Throughout this document, values are a machine-learned model's estimates of what the named functional would produce, not calculations or measurements. Some random noise has been added.

In the ML-estimated r2SCAN+rVV10 description of Mo-ended Mo3Si(001) (A15 structure) coated with Ag(111), with an amount of Cl equivalent to 0.75 ML at the boundary (remark: this method has passed no lab check, and failed one on pairs that react), the work of separation (relaxed separated slabs minus the joined interface, per unit area, with the impurity on its preferred side) is 0.87 J/m².
As for the PV cluster in germanium with an extra Mo atom between lattice sites attached, the incremental binding energy (separate cluster and interstitial minus the combined complex, all neutral) with ML-estimated HSE06 comes out at 3.6 eV.
The predicted relaxed film-substrate work of separation for the In(101)/Sr-ended SrVO3(001) (cubic perovskite structure) stack with 9.6 atoms of B per square nanometre between the layers (remark: this method has passed no lab check, and failed one on pairs that react), using ML-estimated r2SCAN+rVV10, is about 1.21 J/m².
Our ML-estimated HSE06 estimate of the binding energy (cost of moving the two defects far apart, all species neutral) for substitutional Cl on the Ge site in the first coordination shell of Ca on a host lattice site in germanium is 3.04 eV.
When an interstitial Ni atom at the amorphous ScTaO4/SiGe(001) interface (remark: an idealized interface; a learned potential made the glass) is treated with ML-estimated r2SCAN, the interfacial dopant segregation energy is 0.3 eV.
At the ML-estimated r2SCAN level, the segregation energy (final minus initial energy as the dopant leaves the semiconductor interior for the best interface site) for an interface between PtSn and Si(110) containing interstitial Na (remark: an idealized interface) is about -1.8 eV.
[ML-estimated HSE06] The capture energy (drop in energy on adding one neutral interstitial to the neutral cluster) for a vacancy whose nearest neighbours include one Be in germanium with one Ru atom in an interstitial position attached is 3.9 eV.
The short answer is that the ML-estimated HSE06 binding energy (cost of moving the two defects far apart, all species neutral) for interstitial Zr and substitutional Sb on the Si site side by side in SiGe, ordered as zinc blende (the real alloy is random) is 0.4 eV.
The predicted defect-pair binding energy (all species neutral, positive for attraction) for the 1NN complex of substitutional Ta on the Si site with Pt substituting for Ge in SiGe, ordered as zinc blende (the real alloy is random), using ML-estimated HSE06, is 2.1 eV.
Evaluating the segregation energy (dopant energy at the best interface site minus that inside the semiconductor) for an interstitial Cr atom placed at the amorphous Ti0.8B0.2O1.63N0.18-on-SiGe(001) interface (remark: an idealized interface; a learned potential made the glass) with ML-estimated r2SCAN gives -0.25 eV.
Result for an interface between LaGe (relaxed from COD 7222537) and Si(001) containing an interstitial Na atom (remark: an idealized interface), ML-estimated r2SCAN level, segregation energy (best interface site versus semiconductor bulk, negative values favour pile-up): -1.09 eV.
Here the dopant segregation energy (positive if the dopant prefers the semiconductor interior to every interface site) for an interstitial Pd atom sitting between the ErSi film and the SiGe(001) surface (remark: an idealized interface) is given by ML-estimated r2SCAN as -2.55 eV.
